Cu4Ni7As4Ir (P212121) by ML-DFT (r2SCAN) -> bulk modulus −V(∂P/∂V) 177 GPa
TmRu2Ge2 (I4/mmm) by ML-DFT (r2SCAN) -> bulk modulus −V(∂P/∂V) 151 GPa
Ag2GeS3 (Fdd2) by ML-DFT (r2SCAN) -> bulk modulus −V(∂P/∂V) 52 GPa
Ru2HfSn (P4/mmm) by ML-DFT (r2SCAN) -> bulk modulus −V(∂P/∂V) 211 GPa
BaSe3 (P-421m) by ML-r2SCAN+rVV10 -> bulk modulus −V(∂P/∂V) 38 GPa
Ir3Ga2Cr2 (R-3m) by ML-DFT (r2SCAN) -> bulk modulus −V(∂P/∂V) 209 GPa
Zn4FeCo (I422) by ML-DFT (r2SCAN) -> bulk modulus −V(∂P/∂V) 112 GPa
SrY2InNi4Pt2 (R32) by ML-DFT (r2SCAN) -> bulk modulus −V(∂P/∂V) 101 GPa
TiCo6Ni4Mo2Ir2 (P21/c) by ML-DFT (r2SCAN) -> bulk modulus −V(∂P/∂V) 231 GPa
Tm6RhP2S3 (C2/m) by ML-DFT (r2SCAN) -> bulk modulus −V(∂P/∂V) 95 GPa
TiAlZn (P-3m1) by ML-DFT (r2SCAN) -> bulk modulus −V(∂P/∂V) 112 GPa
Ti2CuMg5 (I4/mmm) by ML-DFT (r2SCAN) -> bulk modulus −V(∂P/∂V) 62 GPa
Zn3MnS4 (P-43m) by ML-r2SCAN+rVV10 -> bulk modulus −V(∂P/∂V) 72 GPa
Zn5Sc4 (I4/mmm) by ML-DFT (r2SCAN) -> bulk modulus −V(∂P/∂V) 79 GPa
Y3B2Ir7 (R-3m) by ML-DFT (r2SCAN) -> bulk modulus −V(∂P/∂V) 226 GPa
IrNbCoAs (P21/m) by ML-DFT (r2SCAN) -> bulk modulus −V(∂P/∂V) 219 GPa
Ni2(S2)F6 (P63cm) by ML-r2SCAN+rVV10 -> bulk modulus −V(∂P/∂V) 29 GPa
Y15Sc5As4C12 (R3) by ML-DFT (r2SCAN) -> bulk modulus −V(∂P/∂V) 96 GPa
MgGeP (R-3m) by ML-DFT (r2SCAN) -> bulk modulus −V(∂P/∂V) 60 GPa
Cs3Sc3NpSe8 (R-3m) by ML-r2SCAN+rVV10 -> bulk modulus −V(∂P/∂V) 36 GPa
Ce4HfPaNbS11 (P-4m2) by ML-r2SCAN+rVV10 -> bulk modulus −V(∂P/∂V) 81 GPa
Sb4PdGa3 (Pmm2) by ML-DFT (r2SCAN) -> bulk modulus −V(∂P/∂V) 62 GPa
Ca3YMg4 (P4/mmm) by ML-DFT (r2SCAN) -> bulk modulus −V(∂P/∂V) 30 GPa
V2AsH3O3F3 (P212121) by ML-r2SCAN+U -> bulk modulus −V(∂P/∂V) 46 GPa
Ti2CuSn (P4/mmm) by ML-DFT (r2SCAN) -> bulk modulus −V(∂P/∂V) 119 GPa
ZnTi5N6 (C2/m) by ML-DFT (r2SCAN) -> bulk modulus −V(∂P/∂V) 282 GPa
Ag8PtF16 (P4/mmm) by ML-DFT (r2SCAN) -> bulk modulus −V(∂P/∂V) 65 GPa
SrMgMnFe (I4/mmm) by ML-DFT (r2SCAN) -> bulk modulus −V(∂P/∂V) 35 GPa
Ti3Be3CuAg (I4mm) by ML-DFT (r2SCAN) -> bulk modulus −V(∂P/∂V) 135 GPa
RhInPt2 (Fm-3m) by ML-DFT (r2SCAN) -> bulk modulus −V(∂P/∂V) 211 GPa
Sc3Co4Ni8Ge3 (Pnma) by ML-DFT (r2SCAN) -> bulk modulus −V(∂P/∂V) 165 GPa
Hf3TiO8 (I-42m) by ML-DFT (r2SCAN) -> bulk modulus −V(∂P/∂V) 208 GPa